Machine-learning estimates, not calculations

estimated DFT-HSE06 run on MgO (Fm-3m), Ge on Mg's site next to La on Mg's site (remark: shallow levels aren't counted) finished: transition level above valence band (+1/-1) = 5.56 eV